Within ML-r2SCAN, AuSnCoSe3 [No. 63] is found to have an unscreened plasma frequency of 2.09 eV.
SrMgCu2Zn2 [No. 156] was studied in ML-r2SCAN, where its unscreened plasma frequency equals 5.82 eV.
Within ML-r2SCAN, Al5Ir4Pt [No. 123] is found to have an unscreened plasma frequency of 4.87 eV.
MgCuGe [P63/mmc] was studied in ML-r2SCAN, where its unscreened plasma frequency equals 6.71 eV.
NiPtSn2 [No. 11] was studied in ML-r2SCAN, where its unscreened plasma frequency equals 5.56 eV.
Within ML-r2SCAN, Fe4Pt5Al [P4/mmm] is found to have an unscreened plasma frequency of 5.82 eV.
Mg2Zr2Zn15 [No. 166] was studied in ML-r2SCAN, where its unscreened plasma frequency equals 3.67 eV.
ReV5C3 [No. 12] was studied in ML-r²SCAN, from the Fermi surface, where its ⟨ω_p⟩ equals 3.57 eV.
Ba10Ga3Ag6Pd5 [No. 160] was studied in ML-r2SCAN, where its unscreened plasma frequency equals 1.81 eV.
BaAuIr2 [No. 100] was studied in ML-r2SCAN, where its unscreened plasma frequency equals 3.64 eV.
Within ML-r2SCAN, Ba2CaRuSb3 [No. 156] is found to have an unscreened plasma frequency of 1.99 eV.
Zn4Ni10MoIr10Au2 [No. 123] was studied in ML-r2SCAN, where its unscreened plasma frequency equals 3.80 eV.